Estimated by a model fitted to DFT

With surrogate r2SCAN+rVV10, we obtain for a Co2MnSn(110)/tetragonal lead titanate (100) junction (remark: this method failed a lab check: work of separation) a work of separation of 1.7 J m-2.
With surrogate r2SCAN+rVV10, we obtain for an arsenic pentoxide (101)/indium fluoride (0001) junction a work of separation of 0.56 J m-2.
With surrogate r2SCAN+rVV10, we obtain for a TiAlN2(110) [rock salt (100)]/FeCo(110) junction a work of separation of 2.4 J m-2.
Calculations on a tantalum hemicarbide (01-11)/cesium bromide (110) junction with surrogate r2SCAN+rVV10 (remark: this method failed a lab check: work of separation) yield a work of separation of 0.51 J m-2.